Estimates, from a fitted model

Figure 3. Structure of Ce2Sn8Rh, whose ML-estimated Debye temperature θ_D is 186 K.

Figure 3. Structure of cubic Ir2KO6 (Fd-3m, #227), whose ML-estimated Debye temperature θ_D is 297 K.